Estimates for ideal, clean interfaces

compound & method & remark & work of separation [J/m²] \\
\hline
ScAs(100)/Hf3Te2(001) interface & ML-r²SCAN+rVV10 & - & 0.56 \\
NiSb(0001)/Hf(10-10) interface & ML-r²SCAN+rVV10 & - & 3.93 \\
Im-3m Ta(110) on I4/mcm Cr5B3(101) & ML-r²SCAN+rVV10 & - & 5.79 \\
Nb2Se(100)/Cu(100) interface & ML-r²SCAN+rVV10 & - & 2.28 \\
HfB2(0001)/hexagonal GaN(0001)B interface & ML-r²SCAN+rVV10 & this method failed a lab check: work of separation & 4.73 \\
Al(111)/Ir2Si(100) interface & ML-r²SCAN+rVV10 & - & 4.61 \\
Ti(10-10)/LaZn5(10-10) interface & ML-r²SCAN+rVV10 & - & 3.36 \\
P42/mnm ZnSb2O6(100) on Fm-3m SnTe(100) & ML-r²SCAN+rVV10 & - & 0.86 \\
ZnWO4(010)/CuGaSe2(101) interface & ML-r²SCAN+rVV10 & - & 0.48 \\
Sc5Si3(0001)/Er2O2Se(0001) interface & ML-r²SCAN+rVV10 & this method failed a lab check: work of separation & 1.91 \\
LiF(100)/KPrS2(10-14) interface & ML-r²SCAN+rVV10 & - & 0.38 \\
Ti2AlN(0001)/NbAs(001) interface & ML-r²SCAN+rVV10 & - & 4.51 \\
LiPb(10-11)/ZnV2O6(201) interface & ML-r²SCAN+rVV10 & this method failed a lab check: work of separation & 1.99 \\
OsSi(100)/Sm2O2S(0001) interface & ML-r²SCAN+rVV10 & - & 1.97 \\
Mo3Si(110)/SmRh(110) interface & ML-r²SCAN+rVV10 & - & 3.9 \\
Fm-3m NiSi2(111) on P42/mnm CrO2(100) & ML-r²SCAN+rVV10 & - & 1.94 \\
KMgH3(110)/Ca2SnO4(010) interface & ML-r²SCAN+rVV10 & - & 1.52 \\
BaPd(010)/MgCl2(0001) interface & ML-r²SCAN+rVV10 & this method failed a lab check: work of separation & 0.28 \\
RuAl(100)/Pt2Si3(10-10) interface & ML-r²SCAN+rVV10 & - & 4.93 \\
Pm-3m CuAu3(100) on P21/c Co2Al9(001) & ML-r²SCAN+rVV10 & - & 3.32 \\
Ta2Si(112)/Li(111) interface & ML-r²SCAN+rVV10 & - & 2.32 \\
Mn2Au(001)/LaSn3(100) interface & ML-r²SCAN+rVV10 & - & 2.76 \\
Mo2GaC(0001)/Pd3Te2(110) interface & ML-r²SCAN+rVV10 & - & 3.61 \\
trigonal Pr2O3(0001)/ZnF2(110) interface & ML-r²SCAN+rVV10 & - & 1.44 \\